Within ML-r²SCAN, the (100) facet of Fe2GeRh2SiTi2 [#47] is found to have a workfunction of 4.42 eV. Within ML-r2SCAN+rVV10, amorphous zirconium lanthanum silicon titanium oxide (La/(Zr+La+Si+Ti) = 0.33, Si/(Zr+La+Si+Ti) = 0.15, Ti/(Zr+La+Si+Ti) = 0.08) (remark: a learned potential made the glass) is found to have an elastic modulus of 101 GPa.